# A fitted model's guesses for known or invented materials (not first-principles results)

According to ML-r²SCAN+rVV10 with HSE06 band edges, Pt3Sn(111)/fluorite-type ThO2(111) has an E_c − E_F at the interface of 3.1 eV.

According to ML-r²SCAN+rVV10 with HSE06 band edges, CuPd(110)/orthorhombic perovskite-type CaTiO3(001) has an E_c − E_F at the interface of 0.6 eV.